All values below are estimates from a machine-learned model of what the named method would give, not calculations or measurements. Some random noise has been added.

According to estimated r2SCAN, the interfacial work of separation for the Sb(0001)/Si-ended FeSi-type CoSi(111) interface with 3.0 C atoms per square nanometre (remark: not checked against measurements) equals 0.60 J/m2.
In the estimated r2SCAN description of Sc at an interstitial site at the Ta2C (relaxed from COD 8101059)/Si(001) interface (remark: an idealized interface), the energy of segregation (dopant at the optimal interface site minus dopant in the semiconductor) is -2.81 eV.
We report the estimated HSE06 binding energy (cost of moving the two defects far apart, all species neutral) for the 1NN complex of As substituting for In with C substituting for P in zinc-blende InP as about 1.54 eV.
Modelling rutile-type MgF2(100) coated with NiAl(110), with B at an areal density of 3.6 nm^-2 at the boundary (remark: this method failed a lab check: a work of adhesion's change between two substrates) with estimated r2SCAN+rVV10, one finds that the relaxed work of separation is 0.3 J/m².
According to estimated HSE06, the neutral-pair binding energy for tetragonal SrTiO3 in which an empty Ti lattice site has captured an interstitial Ru atom equals 9.4 eV.
Note on one Nb atom in an interstitial position immediately neighbouring substitutional Mo in Si: pairing energy (isolated neutral defects minus neutral pair, positive if bound) with estimated HSE06 is 2.5 eV.
Estimated r2SCAN+rVV10 predicts the relaxed separation work (lower of the values for leaving the impurity on the film or on the substrate) for Ni(111) in contact with N-ended Ta2N(-12-11) (ε-Fe2N structure) across an interface containing 2.0e14 atoms/cm² of Cr (remark: this method has passed no lab check, and failed one on pairs that react) to be about 3.7 J/m².
Using estimated r2SCAN, we find that the segregation energy per dopant atom for a single Be atom replacing Ge located at the Ge(111)/Ru2Si boundary (remark: an idealized interface) is -1.00 eV.
In the estimated HSE06 description of a dopant-vacancy complex of composition Mg2SV in Ge (Fd-3m), the total complex binding energy (summed formation energies of the neutral constituents minus that of the neutral cluster) is about 5.2 eV.
Result for Ag(111) on Hf-ended aluminium diboride-type HfB2(0001) with Cl at a coverage of 0.44 ML between them (remark: this method has passed no lab check, and failed one on pairs that react), estimated r2SCAN+rVV10 level, relaxed film-substrate work of separation: 0.7 J/m².
For reference, the estimated HSE06 defect binding energy (pair and separate parts all uncharged, positive means bound) for F on the O sublattice next to an interstitial Li atom in litharge-type SnO is 0.6 eV.
This section concerns the first-neighbour pair formed by one N atom in place of a host C atom and Na substituting for Si in SiC (P63mc) (remark: all defects neutral), whose binding energy in estimated HSE06 is about 4.0 eV.
The short answer is that the estimated r2SCAN interfacial work of separation for a layer of CuZn(110) on a substrate of Mo2C(111) (ζ-Fe2N structure) with a sheet density of 1.4e15 Cl atoms per cm² sandwiched between them (remark: not checked against measurements) is 1.68 J/m².
Estimated HSE06 predicts the interstitial trapping energy (energy before capture minus energy after, neutral charge states throughout) for Co at an interstitial site held at a vacancy with two C on neighbouring lattice sites in Si (Fd-3m) to be 3.34 eV.
For a system consisting of the Pt(001)/tetragonal zirconia-type HfO2(101) boundary decorated with a sheet density of 1.0e15 O atoms per cm² (remark: this method failed a lab check: a work of adhesion's change between two substrates), the estimated r2SCAN+rVV10 impurity-modified work of separation is about 1.4 J/m².
The estimated r2SCAN data give the interface segregation energy (referenced to the dopant inside the semiconductor, negative if the best interface site attracts it) for BaGe (relaxed from COD 2311050) on Si(001) with an extra Li atom between lattice sites at the interface (remark: an idealized interface) as -0.1 eV.
